Estimates from a network trained on simulations for known or invented materials (not first-principles results)

AgInMg2S6Se4Si3 (P-1, #2), Ag_Mg
functional: ML-HSE06
remark: further charges may be stable
ε(0/-1) − E_v: 0.59 eV

Bi3Ca5F (I4/mcm, #140), Sn_Bi
functional: ML-HSE06
remark: further charges may be stable
ε(0/-1) − E_v: 0.01 eV

Ba8Bi15PO48 (P312), K on Ba's site
functional: ML-r2SCAN with HSE06 band edges
remark: further charges may be stable
ε(0/-1) − E_v: 0.99 eV

Bi3LaMg3 (R-3, #148), Ca_La
functional: ML-HSE06
remark: further charges may be stable
ε(0/-1) − E_v: 0.00 eV

Y2SiO5 (P21/c), Bi on Y's site
functional: ML-r2SCAN with HSE06 band edges
remark: further charges may be stable
ε(0/-1) − E_v: 4.99 eV

Ge8SeTe7 (R3m, #160), Br_Te
functional: ML-HSE06
remark: further charges may be stable
ε(0/-1) − E_v: 0.58 eV

C5H5AgClN3O3 (P21212, #18), Br_O
functional: ML-r2SCAN+rVV10 with HSE06 band edges
remark: further charges may be stable
ε(0/-1) − E_v: 1.46 eV

Al3InN4 (Cm, #8), Sn_In
functional: ML-HSE06
remark: further charges may be stable
ε(0/-1) − E_v: 3.60 eV